Machine-learning estimates, not calculations

Q: What does ML-estimated HSE06 hybrid DFT give for the Li_Hf–S_O center in monoclinic HfO2 in P2_1/c (remark: shallow levels aren't counted)?
A: The trap level E_t − E_v (3+/5+) is 1.23 eV.